Estimated by a model fitted to DFT

formula  space group  system  theory  remark  result
wurtzite BeO  -  vacancy-mediated Fe diffusion on the Be sublattice, 1- charge state  ML-HSE06  -  migration barrier 2.15 eV
zincblende ZnSe  F-43m, #216  Ca-F pair (Ca(Zn)–F(Se))  ML-estimated HSE06  shallow levels aren't counted  (-/+) thermodynamic transition level above the valence band edge 2.22 eV
zinc-blende GaP  F-43m  Zr on Ga's site next to interstitial Cl  ML-HSE06  -  Eb for (Zr(Ga)–Cl(i))^{0} formed from Zr(Ga)^{+} + Cl(i)^{-} (isolated defects minus complex) 0.93 eV
4H-SiC  P63mc  Ga on C's site next to Ga on Si's site  estimated HSE06  -  Eb for (Ga(C)–Ga(Si))^{+} formed from Ga(C)^{+} + Ga(Si)^{0} (isolated defects minus complex) 1.48 eV
rutile SnO2  P42/mnm, #136  Ga-Ni pair (Ga(Sn)–Ni(Sn))  ML-estimated HSE06  -  Eb for (Ga(Sn)–Ni(Sn))^{2-} formed from Ga(Sn)^{-} + Ni(Sn)^{-} (isolated defects minus complex) -0.19 eV
zincblende GaAs  F-43m, #216  Be-Ca pair (Be(Ga)–Ca(Ga))  ML-HSE06  shallow levels aren't counted  (2-/-) thermodynamic transition level above the valence band edge 0.27 eV
diamond-cubic Si  -  vacancy-mediated Zr diffusion on the Si sublattice, 2- charge state  ML-r2SCAN  -  migration barrier 1.93 eV
HfO2  P21/c  Al migration by the interstitial mechanism, monoclinic, charge +1  ML-predicted r2SCAN  -  migration barrier 2.67 eV
cubic diamond (C)  -  Sb-Sn pair (Sb(C)–Sn(C))  estimated HSE06  shallow levels aren't counted  (-/+) thermodynamic transition level above the valence band edge 5.13 eV
Ge-I  -  C-Ni pair (C(Ge)–Ni(Ge))  estimated HSE06  -  Eb for neutral defects (isolated defects minus complex) 0.36 eV
cubic In2O3  -  Zr-Co pair (Zr(In)–Co(i))  ML-estimated HSE06  -  Eb for (Zr(In)–Co(i))^{3+} formed from Zr(In)^{+} + Co(i)^{2+} (isolated defects minus complex) -0.81 eV
zinc-blende SiGe  F-43m  P on Ge's site next to interstitial Cr, an ordered alloy  surrogate HSE06  -  Eb for (P(Ge)–Cr(i))^{0} formed from P(Ge)^{+} + Cr(i)^{0} + e⁻ (isolated defects minus complex) 0.4 eV